Estimated by a model fitted to DFT

At the estimated r²SCAN+rVV10 level, tetragonal V$_8$N(100)/cubic K$_2$Se(111) (remark: this method failed a lab check: work of separation) shows a work of separation of 0.97 J m⁻².

According to estimated r²SCAN+rVV10, marcasite-type NiSb$_2$(101)/tetragonal AgInSe$_2$(101) (remark: this method failed a lab check: work of separation) has a work of separation of 0.67 J m⁻².

According to estimated r²SCAN+rVV10, AlB2-type YbSi$_2$(11$\bar{2}$0)/body-centered cubic Nb(100) has a work of separation of 3.72 J m⁻².

According to estimated r²SCAN+rVV10, hexagonal close-packed Os(0001)/cubic BP(110) (remark: this method failed a lab check: work of separation) has a work of separation of 3.18 J m⁻².

At the estimated r²SCAN+rVV10 level, tetragonal CdZnTe$_2$(112) [zincblende (110)]/cubic Ar(111) shows a work of separation of 0.13 J m⁻².

At the estimated r²SCAN+rVV10 level, γ-Ni(100)/tetragonal SnO$_2$(100) (remark: this method failed a lab check: work of separation) shows a work of separation of 2.01 J m⁻².

According to estimated r²SCAN+rVV10, cubic Rb$_2$S(110)/orthorhombic Rh$_2$O$_3$(100) has a work of separation of 0.9 J m⁻².

At the estimated r²SCAN+rVV10 level, cubic YB$_6$(111)/CsCl-type VTc(100) shows a work of separation of 3.75 J m⁻².

According to estimated r²SCAN+rVV10, tetragonal SrAu$_2$O$_4$(112)/cubic SrSe(100) has a work of separation of 0.86 J m⁻².

At the estimated r²SCAN+rVV10 level, tetragonal ZrSiS(001)/W5Si3-type V$_5$Si$_3$(110) shows a work of separation of 1.88 J m⁻².

According to estimated r²SCAN+rVV10, hexagonal Mg(0001)/cubic BP(111)A (remark: this method failed a lab check: work of separation) has a work of separation of 1.9 J m⁻².

According to estimated r²SCAN+rVV10, hexagonal AlB$_2$(0001)/rhombohedral B$_6$P(10$\bar{1}$1) (remark: this method failed a lab check: work of separation) has a work of separation of 3.28 J m⁻².

According to estimated r²SCAN+rVV10, cubic HfO$_2$(111)/cubic PbSe(100) has a work of separation of 0.56 J m⁻².

At the estimated r²SCAN+rVV10 level, tetragonal MoSi$_2$(101)/hexagonal Co(0001) shows a work of separation of 4.23 J m⁻².

According to estimated r²SCAN+rVV10, CaCu5-type ThIr$_5$(10$\bar{1}$0)/tetragonal Ca$_4$As$_2$O(101) (remark: this method failed a lab check: work of separation) has a work of separation of 2.17 J m⁻².

According to estimated r²SCAN+rVV10, rhombohedral Ba$_2$PCl(10$\bar{1}$4)/cubic GaN(110) has a work of separation of 1.39 J m⁻².

At the estimated r²SCAN+rVV10 level, Fm-3m KF(100) on Cmcm DyCl3(001) shows a work of separation of 0.14 J m⁻².

According to estimated r²SCAN+rVV10, P-3m1 TiTe2(0001) on P63/mmc CrSb(10-10) has a work of separation of 0.28 J m⁻².

At the estimated r²SCAN+rVV10 level, TaN(10$\bar{1}$1) (P$\bar{6}$m2)/hexagonal Nb$_4$AlC$_3$(0001) shows a work of separation of 4.64 J m⁻².

At the estimated r²SCAN+rVV10 level, P-62m TaN(11-20) on P63/mmc Ru(10-11) shows a work of separation of 3.46 J m⁻².

According to estimated r²SCAN+rVV10, cubic ScB$_{12}$(111)/body-centered cubic Li(110) has a work of separation of 3.72 J m⁻².

At the estimated r²SCAN+rVV10 level, cubic RuTe$_2$(100)/rhombohedral Ba$_2$PCl(10$\bar{1}$4) shows a work of separation of 0.73 J m⁻².

At the estimated r²SCAN+rVV10 level, tetragonal Ta$_2$Ni(110)/orthorhombic PdSe$_2$(001) (remark: this method failed a lab check: work of separation) shows a work of separation of 3.27 J m⁻².

At the estimated r²SCAN+rVV10 level, Cmcm CaTi2O4(021) on P63/mmc Re(10-10) shows a work of separation of 3.48 J m⁻².